Rough figures, taken from calculations and perturbed at random.

The predicted binding energy (positive if they attract) (between neutral defects) for B on Si's site next to C on Si's site in α-quartz SiO2 (P3221), using approximate DFT-HSE06, is about 1.17 eV.
Going by approximate DFT-HSE06, the binding energy (positive if they attract) (between neutral defects) for the Si-Ti pair (Si_N–Ti_Si) in β-trisilicon tetranitride should be 1.80 eV.
The predicted binding energy (positive if they attract) (between neutral defects) for the F-F pair (F_O–F_i) in bixbyite diindium trioxide (remark: F_i can rearrange into a lower defect), using approximate DFT-HSE06, is 1.84 eV.
The short answer is that the approximate DFT-HSE06 binding energy (positive if they attract) (between neutral defects) for the Hf-vacancy pair (Hf_Al–V_Al) in sapphire (aluminum(III) oxide) (remark: v_Al can rearrange into a lower defect) is about 6.9 eV.
For reference, the approximate DFT-HSE06 binding energy (positive if they attract) (between neutral defects) for the As-Si pair (As_Ge–Si_Ge) in germanium is about -0.4 eV.
For the binding energy (positive if they attract) (between neutral defects) of the B-Sn pair (B_Ge–Sn_Ge) in germanium, approximate DFT-HSE06 yields about 0.2 eV.
If approximate DFT-HSE06 is used for the Si-H pair (Si_Hf–H_i) in monoclinic hafnium(IV) oxide (P21/c, no. 14), the resulting binding energy (positive if they attract) (between neutral defects) is about 1.96 eV.
The approximate DFT-HSE06 data give the binding energy (positive if they attract) (between neutral defects) for Ga on Al's site next to Mg on Al's site in wurtzite AlN (P63mc) as 0.03 eV.
As for the C-La pair (C_O–La_Zr) in ordered Hf0.5Zr0.5O2 (Pc, no. 7, ordered alloy), the binding energy (positive if they attract) (between neutral defects) with approximate DFT-HSE06 comes out at 2.96 eV.
Checked the approximate DFT-HSE06 binding energy (positive if they attract) (between neutral defects) for interstitial C next to interstitial C in 4H-SiC (P63mc) and got 5.62 eV.
[approximate DFT-HSE06] The binding energy (positive if they attract) (between neutral defects) for Nb on Ti's site next to interstitial H in anatase TiO2 (I41/amd) is -0.31 eV.
Q: What is the approximate DFT-HSE06 binding energy (positive if they attract) (between neutral defects) for As on Si's site next to F on C's site in 4H-SiC (P63mc)? A: about 2.6 eV.
Note on the Ta-Zr pair (Ta_Hf–Zr_Hf) in monoclinic hafnium(IV) oxide: binding energy (positive if they attract) (between neutral defects) with approximate DFT-HSE06 is -0.46 eV.
Estimated binding energy (positive if they attract) (between neutral defects) for the Hf-vacancy pair (Hf_In–V_In) in cubic diindium trioxide (approximate DFT-HSE06): 1.4 eV.
Within approximate DFT-HSE06, the binding energy (positive if they attract) (between neutral defects) for the B-vacancy pair (B_Mg–V_O) in magnesium monoxide (remark: B_Mg–v_O can rearrange into a lower defect) comes to about 0.5 eV.
Modelling the H-O pair (H_i–O_i) in cubic diindium trioxide with approximate DFT-HSE06, one finds that the binding energy (positive if they attract) (between neutral defects) is 0.29 eV.
For reference, the approximate DFT-HSE06 binding energy (positive if they attract) (between neutral defects) for interstitial N next to interstitial N in wurtzite AlN (P63mc) is about 1.27 eV.
For the B-vacancy pair (B_Ga–V_Ga) in gallium mononitride (remark: B_Ga–v_Ga can rearrange into a lower defect), the binding energy (positive if they attract) (between neutral defects) at the approximate DFT-HSE06 level of theory is 0.4 eV.
